Estimates for ideal, clean interfaces

Task: estimate the estimated r²SCAN+rVV10 result for BaCl2(100) deposited on AgI(110).
Answer: work of separation 0.35 J/m2